{"formula": "Zr4SnN2S", "sg": "P-6m2", "xc": "ML-r2SCAN", "interband part of Im ε(ω) at a photon energy of 0.75 eV": 44}
{"formula": "TaNb2F5", "sg": "I4/mmm", "xc": "ML-r2SCAN", "interband part of Im ε(ω) at a photon energy of 0.75 eV": 1.5}
{"formula": "Ni6Pd9In", "sg": "P4/mmm", "xc": "ML-r2SCAN", "interband part of Im ε(ω) at a photon energy of 0.75 eV": 55}
{"formula": "Pd7Pt2In3", "sg": "Fmmm", "xc": "ML-r2SCAN", "interband part of Im ε(ω) at a photon energy of 0.75 eV": 40}
{"formula": "La3Rh4Al4", "sg": "Immm", "xc": "ML-r2SCAN", "interband part of Im ε(ω) at a photon energy of 0.75 eV": 48}
{"formula": "BaSr2BiN", "sg": "P4/mmm", "xc": "ML-r²SCAN+rVV10", "interband part of Im ε(ω) at a photon energy of 0.75 eV": 2.1}
{"formula": "C3Zn", "sg": "Pm-3m", "xc": "ML-r2SCAN", "interband part of Im ε(ω) at a photon energy of 0.75 eV": 13}
{"formula": "Co2AlZn", "sg": "P4/mmm", "xc": "ML-r2SCAN", "interband part of Im ε(ω) at a photon energy of 0.75 eV": 28}
{"formula": "Sr4FeN", "sg": "C2/m", "xc": "ML-r²SCAN+rVV10", "interband part of Im ε(ω) at a photon energy of 0.75 eV": 22}
{"formula": "F2Pd3Ga4Al", "sg": "P-4m2", "xc": "ML-r2SCAN", "interband part of Im ε(ω) at a photon energy of 0.75 eV": 35}
{"formula": "HfZr8Os3B12", "sg": "Pmm2", "xc": "ML-r2SCAN", "interband part of Im ε(ω) at a photon energy of 0.75 eV": 33}
{"formula": "Y2InSi", "sg": "Pc", "xc": "ML-r2SCAN", "interband part of Im ε(ω) at a photon energy of 0.75 eV": 24}
{"formula": "ScRu2Al", "sg": "Fm-3m", "xc": "ML-r2SCAN", "interband part of Im ε(ω) at a photon energy of 0.75 eV": 41}
{"formula": "La2Ir3InSn4", "sg": "P-4m2", "xc": "ML-r2SCAN", "interband part of Im ε(ω) at a photon energy of 0.75 eV": 34}
{"formula": "Pd2Zn5Al", "sg": "Cmcm", "xc": "ML-r2SCAN", "interband part of Im ε(ω) at a photon energy of 0.75 eV": 49}
{"formula": "HoCu3Zn4O12", "sg": "Pm", "xc": "ML-r²SCAN+U", "interband part of Im ε(ω) at a photon energy of 0.75 eV": 8}
{"formula": "Ca3Ni8Zn", "sg": "R3m", "xc": "ML-r2SCAN", "interband part of Im ε(ω) at a photon energy of 0.75 eV": 59}
{"formula": "Hf3Ti21Mn6Al8", "sg": "Cm", "xc": "ML-r2SCAN", "interband part of Im ε(ω) at a photon energy of 0.75 eV": 47}
{"formula": "ScCuFeZn", "sg": "P4mm", "xc": "ML-r2SCAN", "interband part of Im ε(ω) at a photon energy of 0.75 eV": 48}
{"formula": "Ta3NbV2Zn28W14", "sg": "P-62m", "xc": "ML-r2SCAN", "interband part of Im ε(ω) at a photon energy of 0.75 eV": 41}
{"formula": "Ba14HoMg7Ge15Pt", "sg": "P2/m", "xc": "ML-r2SCAN", "interband part of Im ε(ω) at a photon energy of 0.75 eV": 11}
{"formula": "Y2S2F", "sg": "C2/c", "xc": "ML-r2SCAN", "interband part of Im ε(ω) at a photon energy of 0.75 eV": 7}
{"formula": "V4Ru4Ir5", "sg": "I4/m", "xc": "ML-r2SCAN", "interband part of Im ε(ω) at a photon energy of 0.75 eV": 88}
{"formula": "FeRhAlGe", "sg": "F-43m", "xc": "ML-r2SCAN", "interband part of Im ε(ω) at a photon energy of 0.75 eV": 31}
{"formula": "Mn2Ni3Co3", "sg": "Pmmm", "xc": "ML-r2SCAN", "interband part of Im ε(ω) at a photon energy of 0.75 eV": 31}
{"formula": "CeMn2Sn2", "sg": "P31", "xc": "ML-r2SCAN", "interband part of Im ε(ω) at a photon energy of 0.75 eV": 30}
{"formula": "MgSc2Ir2", "sg": "P4/mbm", "xc": "ML-r2SCAN", "interband part of Im ε(ω) at a photon energy of 0.75 eV": 36}
{"formula": "N4MoMn5", "sg": "P4/mmm", "xc": "ML-r2SCAN", "interband part of Im ε(ω) at a photon energy of 0.75 eV": 35}
{"formula": "NbMo2Si6", "sg": "C222", "xc": "ML-r2SCAN", "interband part of Im ε(ω) at a photon energy of 0.75 eV": 11}
{"formula": "KNa2Si17", "sg": "Fd-3m", "xc": "ML-r2SCAN", "interband part of Im ε(ω) at a photon energy of 0.75 eV": 19}
{"formula": "Y6Au5Zn", "sg": "Cmmm", "xc": "ML-r2SCAN", "interband part of Im ε(ω) at a photon energy of 0.75 eV": 55}
{"formula": "Y2GeB3Co4", "sg": "P-4m2", "xc": "ML-r2SCAN", "interband part of Im ε(ω) at a photon energy of 0.75 eV": 33}